C4H8AgNO2S (P212121) | ML-HSE06 | estimated electronic band gap 4.80 eV
TiAl₂CaN₄ (R3̄m, No. 166) | ML-HSE06 | estimated electronic band gap 1.43 eV
AlNaSi₇P₂ (R3m, No. 160) | ML-HSE06 | estimated electronic band gap 0.94 eV
Si11As4 (C2/m) | ML-GW (G0W0@r2SCAN) | estimated electronic band gap 1.27 eV
TaTmS₄ (P2/c, No. 13) | ML-HSE06 (remark: 4f levels left out) | estimated electronic band gap 1.99 eV
Rh₂Pd₄Al₆TiSc₂Zr₃ (I4̄2d, No. 122) | ML-HSE06 | estimated electronic band gap 0.03 eV
Ca₃Sr₂BaO₄F₈ (C2, No. 5) | ML-HSE06 | estimated electronic band gap 5.46 eV
W₃Cd₂Rb₂O₁₂ (P2₁3, No. 198) | ML-HSE06 | estimated electronic band gap 5.84 eV
Ba2AgSn7 (P-4m2) | ML-HSE06 | estimated electronic band gap 0.00 eV
Co₂InYLa₄Sb₆P₄ (P2/m, No. 10) | ML-HSE06 | estimated electronic band gap 0.00 eV
NiInNbTe3 (Cmcm) | ML-HSE06 | estimated electronic band gap 0.00 eV
Hg₄Ga₂ZnSe₆ (P6̄2m, No. 189) | ML-HSE06 | estimated electronic band gap 0.73 eV
Fe₇CaAg₈O₂₄ (Pm3̄m, No. 221) | ML-HSE06 | estimated electronic band gap 0.00 eV
SrGaSbAu (Pm, No. 6) | ML-HSE06 with spin-orbit coupling | estimated electronic band gap 0.00 eV
Bi₃Ga₂Dy₃Se₁₁ (P2₁/m, No. 11) | an ML model of an optimally tuned hybrid with spin-orbit coupling (remark: 4f levels left out) | estimated electronic band gap 1.34 eV
GeSi15F64 (P-43m) | ML-HSE06 | estimated electronic band gap 9.19 eV
NiTiGe3O9 (R-3) | ML-DD-r2SCANH with spin-orbit coupling | estimated electronic band gap 4.88 eV
magnetoplumbite-type Cr₉Ga₃SrO₁₉ | ML-HSE06 | estimated electronic band gap 3.95 eV
BiLiTe₂ (R3̄m, No. 166) | ML-evGW0 | estimated electronic band gap 1.48 eV
ordered GeSe₀.₈S₀.₂ (Cc, No. 9) | ML-HSE06 | estimated electronic band gap 1.16 eV
Ge₃S₂Se (Cc, No. 9) | ML-HSE06 | estimated electronic band gap 1.49 eV
Sn₄GaCdCa₃SbTe₉ (Pmm2, No. 25) | ML-HSE06 | estimated electronic band gap 0.29 eV
Nb₁₆WMg₇O₅₆ (P1, No. 1) | ML-HSE06 | estimated electronic band gap 2.59 eV
Ge₃Te₂MoS₆O₆ (P3m1, No. 156) | ML-HSE06 | estimated electronic band gap 1.46 eV
ZnTlBr₃ (P1, No. 1) | ML-HSE06 | estimated electronic band gap 4.37 eV
Ti₄ZrS₈ (R3̄m, No. 166) | ML-HSE06 | estimated electronic band gap 0.00 eV
CaMg2VO4 (R-3m) | ML-HSE06 | estimated electronic band gap 3.07 eV
BeLi₂B₂O₅ (C2/c, No. 15) | ML-HSE06 | estimated electronic band gap 7.73 eV
ZrGe₇ (P2/c, No. 13) | ML-HSE06 | estimated electronic band gap 0.00 eV
K3RbNb4B8O24 (P3m1) | ML-HSE06+D3 | estimated electronic band gap 4.61 eV
ScAlSiO5 (C2/c) | ML-HSE06 | estimated electronic band gap 6.41 eV
RuMg₂Li₃O₆ (C2/m, No. 12) | ML-HSE06 | estimated electronic band gap 2.86 eV